Estimates, from a fitted model

# ML-estimated ionization potential I_p [eV]; ML-estimated Debye temperature θ_D [kelvins]
Sr0.25Hg0.75Cl2: 8.5, 138
Ge2Te3: 5.2, 149
K2GeI6: 6.4, 112
CsK1.95Na0.05Sb: 2.0, 147
Cs2AgPtCl6: 6.8, 151
Zn2O: 5.9, 291
TiMo3S8 (P-6m2): 6.1, 338
Xe0.95Zn0.05: 9.1, 70.7
Ga0.75Al0.25P: 6.0, 454
CuH5CCl3N2: 6.2, 252
Sr3Ba2Sn2N6 (C2/c): 3.1, 295
ZrS0.73O1.27: 7.2, 470
NiS3Sb: 5.7, 250
CeSBr: 5.1, 231
K2CdCl4: 7.3, 197
orthorhombic SnF5SI3N2 (Amm2, #38): 6.7, 130
CsK1.5Rb0.5Sb: 2.1, 147
CuPbSeF: 5.1, 207
ZnCd(OSiAs)4: 5.7, 315
Na3NdSb2: 3.6, 241
BaZnSiS4: 6.5, 270
K2NaCe3Sb4: 3.1, 180
hexagonal AlS (P63/mmc, #194): 6.6, 322